Machine-learning estimates, not calculations

According to ML-predicted r²SCAN+rVV10, CrB(021) on top of BeF2(10-10) (remark: this method failed a lab check: work of separation) has a work per unit area to separate the interface into two free surfaces of 0.79 J/m2.

According to ML-predicted r²SCAN+rVV10, HfTe2(0001) on top of VRh3(110) has a work per unit area to separate the interface into two free surfaces of 1.63 J/m2.

At the ML-predicted r²SCAN+rVV10 level, Rh2P(110) on top of RbIO3(11-20) (remark: this method failed a lab check: work of separation) shows a work per unit area to separate the interface into two free surfaces of 0.76 J/m2.

According to ML-predicted r²SCAN+rVV10, cubic GeTe(110) on top of FeSi(110) has a work per unit area to separate the interface into two free surfaces of 2.01 J/m2.